| formula | space group | theory | stiffness matrix element C12 [GPa] |
|---|---|---|---|
| ZnAl14Si | Amm2 | ML-r²SCAN | 66 |
| CoBr2·2H2O | C2/m | ML-r2SCAN+U | 17 |
| Sc2ZrPt9 | P4/mmm | ML-r²SCAN | 176 |
| Mn3MoSm2Ge4 | C222, orthorhombic | ML-r²SCAN | 53 |
| C7H6MgN4S2 | P2_1/c, monoclinic | ML-r2SCAN+rVV10 | 13 |
| Hg3Pa2Cs2S3O18 | I-4, tetragonal | ML-r²SCAN | 37 |
| Al4IrRh2Ni | R-3m, rhombohedral | ML-r²SCAN | 157 |
| Hf2Zn4Si3As3Pt10 | I4/mmm, tetragonal | ML-r²SCAN | 136 |
| Ga4Sc2Sr3 | R3m, rhombohedral | ML-r²SCAN | 25 |
| GaVO4 | I-4, tetragonal | ML-r²SCAN | -6 |
| Mg5CuS6 | C2/m, monoclinic | ML-r²SCAN | 48 |
| Ti10Mo2Ca | Cmcm, orthorhombic | ML-r²SCAN | 79 |